# Approximate values from a learned model for real and hypothetical materials (not first-principles results)

We ran ML-r²SCAN+rVV10 on the boron subarsenide (10-11)/cubic germanium telluride (110) interface (remark: this method failed a lab check) and found that its work per unit area to separate the interface into two free surfaces is 1.8 J/m².
We ran ML-r²SCAN+rVV10 on ordered Mg0.9375Zn0.0625S (space group Im-3m) (remark: without LO-TO splitting) and found that its highest Γ-point phonon frequency is 353 cm-1.
We ran ML-HSE06 + spin-orbit coupling on the interface of InAs1−xPx (x = 0.25) with gallium arsenide, coherently strained to (001)-oriented InP (remark: this method failed a lab check) and found that its VBO (first layer − the second layer) is -0.1 eV.
When F on O's site in Li2MgTiO4 (space group Amm2) (in the growth that favours it most) is calculated with ML-r²SCAN+rVV10 with HSE06 band edges (remark: further charges may be stable), the formation energy for EF in the middle of the band gap is -1.1 eV.
When K(110) on ThO2(111) (fluorite structure) is calculated with ML-r²SCAN+rVV10 with HSE06 band edges, the Schottky barrier to the conduction band is 1.1 eV.
When the interface of GaAs1−xSbx (x = 0.3125) with aluminum arsenide, coherently strained to (001)-oriented GaAs0.75P0.25 is calculated with ML-HSE06 + spin-orbit coupling (remark: this method failed a lab check), the VBO (first layer − the second layer) is 1.1 eV.
When a nitrogen substitutional on tellurium in ordered CdTe0.2S0.8 (space group I-4m2) is calculated with ML-r²SCAN+rVV10 with HSE06 band edges (remark: further charges may be stable), the ε(0/-) − Ev is 0.2 eV.
When In0.73Sn0.11Al0.08Ga0.08O1.555 glass is calculated with ML-r²SCAN+rVV10 (remark: a learned potential made the glass), the per-atom formation energy is -1.9 eV/atom.
We ran ML-r2SCAN on KCdB3O6(20-1) surface (space group C2/c) and found that its surface energy σ is 0.5 J/m².
We ran ML-r2SCAN on NiIrZnGa (space group Cm) and found that its plasma energy is 5.6 eV.
When In2MnO2Se2 (space group C2/m) is calculated with ML-r2SCAN, the me* is 0.21 m₀.
When CaCdSi2As4 (space group I-4) is calculated with ML-r²SCANh (remark: without LO-TO splitting), the highest Γ-point phonon frequency is 401 cm-1.
We ran ML-r2SCAN on VPt on CdTe(001) and found that its interface energy E_int is 1.1 J/m².
When Ti3V9Co2Ge2 (space group Cmcm) is calculated with ML-r2SCAN, the formation energy per atom is -0.3 eV/atom.
We ran ML-r2SCAN on SrSn2Se4 (space group Pnma) and found that its me* is 0.7 m₀.
When Y4Bi3 (space group I-43d) is calculated with ML-r²SCAN, quasi-harmonic to first order, the mean linear thermal expansion coefficient at 300 K from r2SCAN is 14 ppm/°C.